Rough figures, taken from calculations and perturbed at random.

Approximate r²SCAN E(impurity in Si₀.₇₅Ge₀.₂₅) − E(impurity in Si) for Si₀.₇₅Ge₀.₂₅ on (001) Si with Sn substitution for either Ge or Si at the interface (1.69×10¹⁴ per cm²) (remark: the alloy is an ordered stand-in): about -0.1 eV.
Q: What is the approximate HSE06 (2+/+) level's depth below the conduction band minimum for the S_{N}-Hf_{Al} associate in wurtzite aluminum nitride (No. 186)? A: about 2.0 eV.
The short answer is that the approximate r²SCAN lowest calculated energy vs. the NN pair (charge +1, separation 4.75 Å) for the Zr_{Hf}-F_{O} associate in ferroelectric orthorhombic hafnia is about 0.0 eV.
For the (0/−) level relative to the valence band maximum for the Ta_{Hf}-Sc_{Hf} associate in monoclinic hafnia, the approximate r²SCAN value is 4.6 eV.
This section concerns Fm-3m TaC(100) on F-43m ZnS(110) (remark: this method failed a lab check: a barrier's change between two metals on one substrate), whose barrier height Φ_Bn in approximate r2SCAN+rVV10 with HSE06 band edges is 1.38 eV.
With exchange and correlation described by approximate HSE06, the complex binding energy for neutral pair from neutral constituents (isolated defects minus complex) for the O_{As}-Ga_{As} associate in cubic gallium arsenide is about 1.36 eV.
For the phosphorus impurity in a cavity of the amorphous Ti₀.₅₀(Si,Ge)0.50 overlayer at its contact with the Si₀.₅Ge₀.₅ substrate (site 2, neighbouring 2 Ti, 3 Ge and 1 Si, sample 17), the approximate r2SCAN (VASP, relaxed) ΔE_seg (bulk reference) is about -1.5 eV.
